According to ML-GGA-PBEsol, trigonal Sc2Tl2In6Te9 [P-3m1] has a bulk resistivity at room temperature of 95 μΩ·cm.
According to ML-r²SCAN, tetragonal TiTaN [P4/nmm] has a bulk resistivity at room temperature of 22.1 μΩ·cm.
At the ML-r²SCAN level, Rb2NaAg2 [P42/mnm] shows a bulk resistivity at room temperature of 41.7 μΩ·cm.
At the ML-r²SCAN level, tetragonal dititanium nitride [P4/mmm] shows a bulk resistivity at room temperature of 26.4 μΩ·cm.
At the ML-PBEsol + SOC level, tetragonal SrAu2Al2 [P4/nmm] shows a bulk resistivity at room temperature of 26.1 μΩ·cm.
At the ML-GGA-PBEsol level, cubic ScTiN [F-43m] shows a bulk resistivity at room temperature of 36.9 μΩ·cm.
According to ML-GGA-PBEsol, tetragonal plutonium dioxide [P4/nmm] has a bulk resistivity at room temperature of 55 μΩ·cm.
At the ML-r²SCAN level, ZrNb2N [P4/nmm] shows a bulk resistivity at room temperature of 35.4 μΩ·cm.